compound  space group  case  theory  result
As4Hg3Li12Sb2  Cm, No. 8  temperature: 300  ML-r2SCAN+rVV10  directionally averaged lattice thermal conductivity κ_l at room temperature for a monoisotopic composition (Peierls–Boltzmann equation, r2SCAN) 0.91 W m-1 K-1
Li3NbSe4  P2/c, No. 13  at 300 kelvin  ML-r2SCAN meta-GGA  lattice thermal conductivity κ_l in the absence of isotopic disorder 1.24 W m-1 K-1
O5Sc2Sn2  Pmn21, No. 31  temperature: 300  ML-r2SCAN meta-GGA  directionally averaged lattice thermal conductivity κ_l at room temperature for a monoisotopic composition (Peierls–Boltzmann equation, r2SCAN) 5.5 W m-1 K-1
HfS6SbY  P-31c, No. 163  at 300 kelvin  ML-r2SCAN meta-GGA  lattice thermal conductivity κ_l in the absence of isotopic disorder 3.6 W m-1 K-1
BaS2Se  P-421m, No. 113  at 300 kelvin  ML-r2SCAN+rVV10  lattice thermal conductivity κ_l in the absence of isotopic disorder 1.97 W m-1 K-1
RbErHgTe3  Cmcm  at 300 K  ML-r2SCAN+rVV10  lattice thermal conductivity κ_l in the absence of isotopic disorder 0.74 W m-1 K-1
Se8Sr6Zr  Fm-3m, No. 225  at 300 kelvin  ML-r2SCAN+rVV10  lattice thermal conductivity κ_l in the absence of isotopic disorder 3.6 W m-1 K-1
AgS4SiY  Pm, No. 6  at 300 kelvin  ML-r2SCAN meta-GGA  lattice thermal conductivity κ_l in the absence of isotopic disorder 0.79 W m-1 K-1
Al2S4Zn  R32, No. 155  -  ML-r2SCAN meta-GGA  directionally averaged lattice thermal conductivity κ_l at room temperature for a monoisotopic composition (Peierls–Boltzmann equation, r2SCAN) 8.8 W m-1 K-1
Ag2AlGaSe4  I-4, No. 82  -  ML-r2SCAN meta-GGA  directionally averaged lattice thermal conductivity κ_l at room temperature for a monoisotopic composition (Peierls–Boltzmann equation, r2SCAN) 0.69 W m-1 K-1
LiO7P2Rb3  C2221, No. 20  at 300 kelvin  ML-r2SCAN meta-GGA  lattice thermal conductivity κ_l in the absence of isotopic disorder 0.73 W m-1 K-1
CaGe2HgS8Zn2  Pmn21, No. 31  at 300 kelvin  ML-r2SCAN meta-GGA  lattice thermal conductivity κ_l in the absence of isotopic disorder 0.91 W m-1 K-1
LiCuGa2Te4  I-42m  temperature: 300  ML-r2SCAN+rVV10  directionally averaged lattice thermal conductivity κ_l at room temperature for a monoisotopic composition (Peierls–Boltzmann equation, r2SCAN) 8.8 W m-1 K-1
F8Se3Sr8Te  I4/mmm, No. 139  -  ML-r2SCAN meta-GGA  directionally averaged lattice thermal conductivity κ_l at room temperature for a monoisotopic composition (Peierls–Boltzmann equation, r2SCAN) 3.15 W m-1 K-1
BeS2Zn  I-42d, No. 122  temperature: 300  ML-r2SCAN meta-GGA  directionally averaged lattice thermal conductivity κ_l at room temperature for a monoisotopic composition (Peierls–Boltzmann equation, r2SCAN) 22.3 W m-1 K-1
Mg2Al2O5  Pbam  at 300 K  ML-r2SCAN meta-GGA  lattice thermal conductivity κ_l in the absence of isotopic disorder 17.0 W m-1 K-1
K2Te5  I4/m, No. 87  at 300 kelvin  ML-r2SCAN+rVV10  lattice thermal conductivity κ_l in the absence of isotopic disorder 0.77 W m-1 K-1
Cs2SSe4Zn2Zr  C2/m, No. 12  temperature: 300  ML-r2SCAN meta-GGA  directionally averaged lattice thermal conductivity κ_l at room temperature for a monoisotopic composition (Peierls–Boltzmann equation, r2SCAN) 0.93 W m-1 K-1
CaF2  Pnnm  at 300 K  ML-r2SCAN+rVV10  lattice thermal conductivity κ_l in the absence of isotopic disorder 6.0 W m-1 K-1
CdZnMn2O4  I-4  at 300 K  ML-r2SCAN+U  lattice thermal conductivity κ_l in the absence of isotopic disorder 12.1 W m-1 K-1
PbS4SiSr  P21/m, No. 11  at 300 kelvin  ML-r2SCAN meta-GGA  lattice thermal conductivity κ_l in the absence of isotopic disorder 0.75 W m-1 K-1
perovskite CuF3Rb  I4/mcm, No. 140  at 300 kelvin  ML-r2SCAN meta-GGA  lattice thermal conductivity κ_l in the absence of isotopic disorder 2.28 W m-1 K-1
F6TcTl2  P-3m1, No. 164  at 300 kelvin  ML-r2SCAN meta-GGA  lattice thermal conductivity κ_l in the absence of isotopic disorder 0.60 W m-1 K-1
FrLiCO3  P21/c  at 300 K  ML-r2SCAN meta-GGA  lattice thermal conductivity κ_l in the absence of isotopic disorder 0.86 W m-1 K-1